# Learned estimates of DFT results for real and hypothetical materials

| crystal | symmetry | functional | ρ(300 K) [μΩ-cm] |
|---|---|---|---|
| NbWO | P63/mmc, #194 | ML-PBEsol+SOC | 27.2 |
| Na4Pt2O | C2/c | ML-GGA-PBEsol | 25.7 |